These calculated values have been blurred a little, so none is exact

Within approximate HSE06, Al occupying one Ti site immediately neighbouring a vacancy left by a missing O atom in antiferrodistortive SrTiO3 (remark: sensitive to the host's soft mode; the perfect host can distort, which the reference lacks) is found to have an energy released by the reaction Al_Ti(-1) + v_O(+2) → Al_Ti–v_O(+1) of -0.17 eV. Within approximate r2SCAN, Cl(O) diffusing via V(O) carrying total charge +3 in Ga2O3 [C2/m] (β-phase) (remark: The guest and the vacancy have formal charges of one sign, so they may repel, and be kept together only by the definition) is found to have a kinetic barrier to long-range diffusion (along [0 1 0]) of 2.03 eV.